ML estimates for materials that may not exist (not calculations):

formula	method	result
Fd-3m Si(110) on R3m InGaZnO4(11-20)	ML-r²SCAN+rVV10 with HSE06 band edges	band offset VBM(Si) − VBM(InGaZnO4) 2.58 eV
Li2S (111) [Fm-3m]/Rb2Se (111) [Fm-3m] interface	ML-r²SCAN+rVV10 with HSE06 band edges	band offset VBM(Li2S) − VBM(Rb2Se) -0.70 eV
ZnSiN2 (010) [Pna21]/RbCl (100) [Fm-3m] interface	ML-r²SCAN+rVV10 with HSE06 band edges	band offset VBM(ZnSiN2) − VBM(RbCl) 1.65 eV
BaTiO3 (11-20) [R3m]/FeP2 (010) [Pnnm] interface	ML-r²SCAN+rVV10 with HSE06 band edges	band offset VBM(BaTiO3) − VBM(FeP2) -2.26 eV